Estimates, from a fitted model

# ML-estimated heat of formation [eV atom⁻¹]; ML-estimated Debye temperature [K]; ML-estimated highest phonon frequency [cm⁻¹]
AgSn2Hg = -0.02 140 131
Pr2Mo3O12 = -2.6 310 934
BO2 = -2.0 370 1678
Ba3MoO6 = -2.8 270 779
BaV2S6 (C222, #21) = -1.2 230 493
NaCaN = -0.53 470 433
SrCe0.95Lu0.05O2.975 = -3.5 400 602
Cu2P3S9 = -0.29 230 606
GePd3 = -0.49 300 231
La2SnRh = -0.8 170 162
SbIO5 = -0.9 270 860
NdIO = -3.0 200 451
Ni3P0.04N1.91 = -0.01 460 672
Ti2B = -0.57 670 614
Tb2EuVO7 = -3.5 400 839
K2WI6 = -0.8 100 201
Cs3Pr6TeCO12 = -3.0 260 1031
Nd(HS)3 = -1.0 280 2286
Ba3Te4GaBr = -1.7 160 209
PdCl4 = -0.41 170 427
Mg3Al2 = -0.06 410 323
Ba(ClO3)2 = -0.9 230 1010
CoAu2 = 0.09 210 198
Na4FeSe3 = -1.1 220 251
CuCl3 = -0.59 180 390
Na6Be8S11 = -1.2 430 676
ZrSb = -0.9 300 227
La6Se4N3Cl = -2.2 240 475
WCl4 = -0.9 160 434
AlN2 = -0.8 1200 1015
LiZn0.1Ni0.9O2 = -1.6 490 635
RbClO2F2 = -1.1 180 922